Surrogate-model predictions

I4/mmm In(110) on C2/m Sc2Si2O7(110) was studied in ML-predicted r2SCAN+rVV10 (remark: this method failed a lab check: work of separation), where its work of separation W_sep equals 0.37 J m⁻². R-3m PtCoO2(0001) on Fm-3m SrTe(100) was studied in ML-predicted r2SCAN+rVV10 (remark: this method failed a lab check: work of separation), where its work of separation W_sep equals 2.32 J m⁻². Li(110) on CaMg2Bi2(0001) was studied in ML-predicted r2SCAN+rVV10 (remark: this method failed a lab check: work of separation), where its work of separation W_sep equals 0.96 J m⁻². Ag(111) on PrMg(111) was studied in ML-predicted r2SCAN+rVV10, where its work of separation W_sep equals 1.99 J m⁻². Within ML-predicted r2SCAN+rVV10, Ag3Sn(100) on Ti5Al2C3(0001) is found to have a work of separation W_sep of 3.55 J m⁻². ZrGe2(021) on Cu(111) was studied in ML-predicted r2SCAN+rVV10, where its work of separation W_sep equals 2.36 J m⁻². Within ML-predicted r2SCAN+rVV10, Co2FeAl(110) on Ta2GaC(0001) is found to have a work of separation W_sep of 5.13 J m⁻². Within ML-predicted r2SCAN+rVV10, SrSn(001) on ZrB2(11-20) is found to have a work of separation W_sep of 1.76 J m⁻². Pm-3m ScRh3(110) on Im-3m K(110) was studied in ML-predicted r2SCAN+rVV10, where its work of separation W_sep equals 1.28 J m⁻². Within ML-predicted r2SCAN+rVV10, InTe(100) on NaLuS2(10-14) (remark: this method failed a lab check: work of separation) is found to have a work of separation W_sep of 0.4 J m⁻². Within ML-predicted r2SCAN+rVV10, NdZn(110) on MgSc2S4(110) (remark: this method failed a lab check: work of separation) is found to have a work of separation W_sep of 1.38 J m⁻². Within ML-predicted r2SCAN+rVV10, Sr2NBr(10-14) on cubic CdS(110) is found to have a work of separation W_sep of 0.89 J m⁻². NiSb2(101) on Rh(111) was studied in ML-predicted r2SCAN+rVV10, where its work of separation W_sep equals 2.75 J m⁻². AlF3(01-12) on c-BN(110) was studied in ML-predicted r2SCAN+rVV10, where its work of separation W_sep equals 0.57 J m⁻². bcc W(110) on Sr2TiO4(110) was studied in ML-predicted r2SCAN+rVV10 (remark: this method failed a lab check: work of separation), where its work of separation W_sep equals 1.54 J m⁻². Fm-3m Au(111) on Pm-3n Nb3Sn(111) was studied in ML-predicted r2SCAN+rVV10, where its work of separation W_sep equals 3.32 J m⁻². As(0001) on ZnF2(101) was studied in ML-predicted r2SCAN+rVV10 (remark: this method failed a lab check: work of separation), where its work of separation W_sep equals 0.39 J m⁻². Fm-3m La(111) on I4/mmm Hf3Te2(001) was studied in ML-predicted r2SCAN+rVV10, where its work of separation W_sep equals 1.34 J m⁻². Pmc21 AlInN2(100) [wurtzite (11-20)] on I-42d CuBSe2(101) was studied in ML-predicted r2SCAN+rVV10, where its work of separation W_sep equals 1.42 J m⁻². Within ML-predicted r2SCAN+rVV10, ZnSnAs2(110) on XeF4(10-2) is found to have a work of separation W_sep of 1.78 J m⁻². Mo2C(010) on NbGa3(101) was studied in ML-predicted r2SCAN+rVV10, where its work of separation W_sep equals 4.07 J m⁻². PdCu3(111) on CaAg(010) was studied in ML-predicted r2SCAN+rVV10, where its work of separation W_sep equals 2.27 J m⁻². Pnma LaFeO3(100) on Pnma CaZrO3(001) was studied in ML-predicted r2SCAN+rVV10, where its work of separation W_sep equals 2.63 J m⁻². Within ML-predicted r2SCAN+rVV10, V3Sb(110) on VNi3(112) is found to have a work of separation W_sep of 4.86 J m⁻². I4/mmm WSi2(001) on Ccce AuSn4(010) was studied in ML-predicted r2SCAN+rVV10, where its work of separation W_sep equals 1.64 J m⁻². Ho(0001) on VTc(100) was studied in ML-predicted r2SCAN+rVV10, where its work of separation W_sep equals 4.16 J m⁻². I4/mcm CuAl2(211) on P4/mmm MnGa(001) was studied in ML-predicted r2SCAN+rVV10, where its work of separation W_sep equals 3.43 J m⁻². Cu3Al(100) on Ta(110) was studied in ML-predicted r2SCAN+rVV10, where its work of separation W_sep equals 4.18 J m⁻². Within ML-predicted r2SCAN+rVV10, Imm2 Cu2GeTe3(010) on Fm-3m Ag(100) is found to have a work of separation W_sep of 0.99 J m⁻². P-62m TaN(10-11) on P4/nmm TmOI(001) was studied in ML-predicted r2SCAN+rVV10 (remark: this method failed a lab check: work of separation), where its work of separation W_sep equals 0.61 J m⁻². Within ML-predicted r2SCAN+rVV10, Pm-3m LaPb3(110) on P4132 Ta3Al2C(100) is found to have a work of separation W_sep of 2.34 J m⁻². Cu2ZnSiTe4(110) on ZnGa2O4(110) was studied in ML-predicted r2SCAN+rVV10, where its work of separation W_sep equals 0.92 J m⁻².